Output of a DFT surrogate for known or invented materials

Q: What does ML-r²SCAN give for Al₃PdY₄ in Pmm2?
A: The lowest plasmon frequency is 13 eV.

Q: What does ML-r²SCAN give for F₅FrHf in P2₁/c?
A: The average phonon frequency is 242 cm^-1.

Task: estimate the ML-r²SCAN result for Pt₄Sb₃Sn in Pm (remark: probably metallic, and in good metals electrons carry most of the heat).
Answer: minimal lattice thermal conductivity (k_min) 0.55 W m⁻¹ K⁻¹

Task: estimate the ML-HSE06 result for Ca2InSbSe5 in Cmc21.
Answer: predicted direct band gap 1.9 eV

Task: estimate the ML-r²SCAN result for BaNiZn2Pt in P4/mmm.
Answer: CIELAB lightness L* 75

Q: What does ML-r²SCAN give for Ta4PtGe in I422?
A: The mean interband ε″ (800–2500 nm) is 42.

Q: What does ML-r²SCAN give for Ag₂F₆GdNa in Fm3̄m?
A: The cell volume per atom is 15 A^3/atom.

Q: What does ML-r²SCAN give for YbCu4Ru in F-43m?
A: The volume-normalized absorption cross section of a small nanosphere in water (400–700 nm) is 14 μm²/μm³.